1. Sc₅Ge₂Al₃ [Cmcm]: ML-r²SCAN bulk resistivity at room temperature 73 μΩ cm
2. Ca3O2 [P-3m1]: ML-r²SCAN bulk resistivity at room temperature 12 μΩ cm
3. Ho₃Co₈Sn₁₀Ge₃Ru₃ [P1]: ML-r²SCAN bulk resistivity at room temperature 81 μΩ cm
4. V₂Co₁₀SiTc₂Ni₆ [P4/mmm]: ML-r²SCAN bulk resistivity at room temperature 33 μΩ cm